Estimates, from a fitted model

# ML-estimated static dielectric constant; ML-estimated modulus of rigidity [GPa]; ML-estimated bulk modulus [gigapascals]; ML-estimated formation enthalpy [eV/atom]; ML-estimated volume per atom [Å³]
Ca2MgSi1.9Ge0.1O7 (space group P-421m), 11.1 38.5 102 -3.3 12.8
Ba2Mg0.98Co0.02WO6, 18.3 81 140 -3.0 13.3
SrRu₄(PO₄)₆, 8.9 42.6 68 -2.1 12.3
Ca₃Sm₆Ga₂O₁₅, 19.9 66 140 -3.4 13.6
K₃InC₃O₉, 6.8 22.0 42.2 -1.9 13.5
In₀.₉₅Co₀.₀₅LaO₃, 23.7 63 161 -2.8 13.8
InAgSe₂O₆, 10.1 23.0 48.2 -1.1 14.6
Sr3CuPdSe6 (space group R-3c), 13.5 22.1 48.2 -1.3 25
Sc₂GeBi₃B₉O₂₃, 13.4 43.7 84 -2.5 11.6
HgLu₂O₄ (space group #227), 14.1 48.6 141 -2.9 14.3
Sr₅V₂Ni₂O₁₅, 13.5 45.6 101 -2.5 12.7
Sr₆MgZr₂Sb₂O₁₆, 20.4 80 137 -3.1 13.6
CdH7P2NO8, 6.2 16.7 34.4 -1.5 9.8
Sr2ZnW0.05Te0.95O6 (space group C2/m), 15.9 52 142 -2.4 12.5
RbBaNO₄, 8.0 13.7 34.7 -1.7 17.2
Li3SbB0.0236Al0.0354O4.089, 10.8 57 91 -2.1 9.5
Ba₃Gd₂TeO₅, 20.5 34.7 74 -3.2 21
Zn4Ga6O13, 9.9 74 191 -2.1 10.6
CdSnN₂, 13.1 55 125 0.06 15.1
Mg(FeS₂)₂, 13.4 24.6 64 -0.8 19.1
Ba₂YbV₀.₇₅Nb₀.₂₅Ce₀.₀₁₈O₆.₀₃₆, 23.8 55 113 -3.4 15.1
Sr₂CoSi₂Se₇, 10.4 18.2 40.1 -1.1 26
CsNdV4O12, 12.0 23.5 56 -2.7 15.8
ZnP₂PdO₆, 7.1 37.2 76 -2.1 12.1
B₅Ca₂IO₉, 7.4 37.5 71 -2.8 12.3
Zr₆Al₃N₁₁, 29.2 119 199 -1.7 11.6
Te₀.₉₅S₀.₀₅O₃, 14.3 92 96 -1.0 11.7
Tm₂Fe₂O₅, 17.2 59 140 -2.8 12.0
Li2Sc3TePS10, 13.0 20.8 42.3 -1.3 21
SiSc₄S₈, 14.6 34.9 73 -1.9 20
RbAs5Pb2O15, 14.9 32.6 59 -1.5 14.4
SrZr₂CuO₆, 21.3 74 146 -3.1 12.5